## BiLa2N (R-3m), neutral vacancy on the nitrogen sublattice, μ_N at the N-rich limit
ML-r²SCAN results
E_f: 3.4 eV

## 1L MoTe2 supported on VTe2
ML-r2SCAN+rVV10 with HSE06 band edges results
remark: this method failed a lab check
electron barrier height: 1.0 eV